Estimated by a model fitted to DFT

We ran ML-HSE06 on substitutional Bi on the Ge site next to the O interstitial in zinc blende Si0.5Ge0.5 (chemically ordered alloy) and found that its binding energy (positive if they attract) (between neutral defects) is 0.03 eV. When substitutional Al on the Y site next to the Mn interstitial in bixbyite yttrium oxide is calculated with ML-estimated HSE06, the binding energy (positive if they attract) (Fermi level at the conduction band's bottom) is 0.7 eV. When O on S's site next to Si on Mo's site in 2H-MoS2 [P63/mmc] is calculated with ML-estimated HSE06, the binding energy (positive if they attract) (between neutral defects) is 0.23 eV. When In on Zr's site next to Re on Zr's site in monoclinic ZrO2 [P21/c] is calculated with ML-predicted HSE06, the binding energy (positive if they attract) (In_Zr(-1) + Re_Zr(+2) → In_Zr–Re_Zr(+1)) is 0.54 eV. When B on Si's site next to Sb on Si's site in β-Si3N4 [P63/m] is calculated with surrogate HSE06, the binding energy (positive if they attract) (B_Si(-1) + Sb_Si(+1) → B_Si–Sb_Si(0)) is 0.87 eV. When substitutional Ga on the C site next to the O interstitial in 4H-silicon carbide [P6_3mc] is calculated with ML-estimated HSE06, the binding energy (positive if they attract) (Fermi level at the conduction band's bottom) is -0.68 eV. When substitutional Ge on the Ga site next to the N interstitial in monoclinic gallium oxide is calculated with ML-estimated HSE06, the binding energy (positive if they attract) (Ge_Ga(+1) + N_i(-1) → Ge_Ga–N_i(0)) is 0.63 eV. When C on O's site next to N on O's site in MgO [Fm-3m] is calculated with ML-predicted HSE06, the binding energy (positive if they attract) (Fermi level at the conduction band's bottom) is -0.55 eV.